Estimated by a model fitted to DFT

{"compound": "zinc blende gallium(III) arsenide", "system": "N–C defect pair (N_As–C_i)", "method": "ML-estimated hybrid DFT (HSE06)", "binding energy Eb for N_As^0 + C_i^2+ → (N_As-C_i)^2+ (positive if bound) [eV]": 1.29}
{"compound": "germanium-I", "system": "Cl–K defect pair (Cl_Ge–K_i)", "method": "ML-hybrid DFT (HSE06)", "binding energy Eb for Cl_Ge^+ + K_i^+ → (Cl_Ge-K_i)^2+ (positive if bound) [eV]": 0.47}
{"compound": "α-aluminum oxide", "space_group": "R-3c", "system": "Sc–vacancy defect pair (Sc_Al–Va_Al)", "method": "ML-hybrid DFT (HSE06)", "binding energy Eb for neutral pair from neutral constituents (positive if bound) [eV]": 0.57}
{"compound": "alpha-calcium fluoride", "system": "Y–H defect pair (Y_Ca–H_i)", "method": "ML-hybrid DFT (HSE06)", "binding energy Eb for Y_Ca^+ + H_i^+ → (Y_Ca-H_i)^2+ (positive if bound) [eV]": -0.4}
{"compound": "α-gallium(III) nitride", "system": "Si–Ta defect pair (Si_Ga–Ta_Ga)", "method": "ML-predicted hybrid DFT (HSE06)", "remark": "shallow levels aren't counted", "E(3+/2+) - E_VBM [eV]": 2.05}
{"compound": "bixbyite indium(III) oxide", "space_group": "Ia-3", "system": "Re–Ti defect pair (Re_In–Ti_In)", "method": "ML-predicted hybrid DFT (HSE06)", "binding energy Eb for Re_In^3+ + Ti_In^+ → (Re_In-Ti_In)^4+ (positive if bound) [eV]": -0.76}
{"compound": "ZrO2 (zirconium dioxide)", "space_group": "P2_1/c", "system": "Fe_i migration, monoclinic, 2+ charge state", "method": "ML-predicted DFT (r2SCAN)", "migration barrier [eV]": 3.3}
{"compound": "h-BN", "space_group": "P63/mmc", "system": "Hf on B's site next to interstitial Ni", "method": "ML-estimated hybrid DFT (HSE06)", "binding energy Eb for neutral pair from neutral constituents (positive if bound) [eV]": 1.62}
{"compound": "HfZrO4", "space_group": "Pc", "system": "P on Hf's site next to Ta on Hf's site, an ordered alloy", "method": "ML-estimated hybrid DFT (HSE06)", "binding energy Eb for P_Hf^3- + Ta_Hf^3- → (P_Hf-Ta_Hf)^6- (positive if bound) [eV]": -0.55}
{"compound": "cassiterite (stannic oxide)", "system": "Ag–Zn defect pair (Ag_Sn–Zn_Sn)", "method": "ML-hybrid DFT (HSE06)", "binding energy Eb for Ag_Sn^+ + Zn_Sn^0 → (Ag_Sn-Zn_Sn)^+ (positive if bound) [eV]": 1.19}
{"compound": "zinc-blende CdTe", "space_group": "F-43m", "system": "Mn on Cd's site next to Y on Cd's site", "method": "ML-estimated hybrid DFT (HSE06)", "remark": "shallow levels aren't counted", "E(+/0) - E_VBM [eV]": 1.02}
{"compound": "rutile titania", "system": "Mo–Cu defect pair (Mo_Ti–Cu_i)", "method": "surrogate hybrid DFT (HSE06)", "binding energy Eb for Mo_Ti^0 + Cu_i^+ → (Mo_Ti-Cu_i)^+ (positive if bound) [eV]": 0.22}
{"compound": "zinc blende Si0.5Ge0.5", "space_group": "F-43m", "system": "Cr–O defect pair (Cr_i–O_i), an ordered alloy", "method": "estimated hybrid DFT (HSE06)", "binding energy Eb for Cr_i^+ + O_i^0 → (Cr_i-O_i)^+ (positive if bound) [eV]": 0.5}
{"compound": "α-quartz silicon dioxide", "space_group": "P3_221", "system": "Al–H defect pair (Al_Si–H_i)", "method": "surrogate hybrid DFT (HSE06)", "binding energy Eb for neutral pair from neutral constituents (positive if bound) [eV]": 5.93}
{"compound": "monoclinic HfO2", "space_group": "P21/c", "system": "interstitial Be next to interstitial Na", "method": "estimated hybrid DFT (HSE06)", "remark": "shallow levels aren't counted", "E(3+/+) - E_VBM [eV]": 4.08}
{"compound": "diamond cubic Si", "space_group": "Fd-3m", "system": "interstitial F next to interstitial Li", "method": "ML-hybrid DFT (HSE06)", "binding energy Eb for Fermi level in the middle of the gap (positive if bound) [eV]": 0.42}
{"compound": "2H-molybdenum disulphide", "space_group": "P6_3/mmc", "system": "B–vacancy defect pair (B_Mo–Va_S)", "method": "estimated hybrid DFT (HSE06)", "binding energy Eb for Fermi level at the conduction band minimum (positive if bound) [eV]": 0}
{"compound": "beta-silicon nitride", "space_group": "P6_3/m", "system": "Mg–Sr defect pair (Mg_Si–Sr_Si)", "method": "ML-predicted hybrid DFT (HSE06)", "remark": "shallow levels aren't counted", "E(2-/3-) - E_VBM [eV]": 2.79}
{"compound": "AlN (aluminum nitride)", "space_group": "P6_3mc", "system": "Va_Al-mediated Re_Al diffusion, wurtzite, 2- charge state", "method": "surrogate DFT (r2SCAN)", "migration barrier [eV]": 3.11}
{"compound": "cubic scandia", "space_group": "Ia-3", "system": "Zr–N defect pair (Zr_Sc–N_i)", "method": "surrogate hybrid DFT (HSE06)", "remark": "shallow levels aren't counted", "E(-/2-) - E_VBM [eV]": 4.19}
{"compound": "cuprite copper(I) oxide", "system": "K–Ni defect pair (K_Cu–Ni_i)", "method": "ML-estimated hybrid DFT (HSE06)", "remark": "shallow levels aren't counted", "E(+/0) - E_VBM [eV]": 0.9}
{"compound": "ZB indium(III) phosphide", "system": "F–S defect pair (F_P–S_P)", "method": "ML-estimated hybrid DFT (HSE06)", "binding energy Eb for Fermi level at the valence band maximum (positive if bound) [eV]": -0.4}
{"compound": "ZnS", "space_group": "F-43m", "system": "Zr migration by the interstitial mechanism, zinc-blende, charge +4", "method": "ML-estimated DFT (r2SCAN)", "migration barrier [eV]": 1.82}
{"compound": "4H-SiC", "space_group": "P63mc", "system": "As on C's site next to C on Si's site", "method": "ML-estimated hybrid DFT (HSE06)", "remark": "shallow levels aren't counted", "E_CBM - E(0/-) [eV]": 0.1}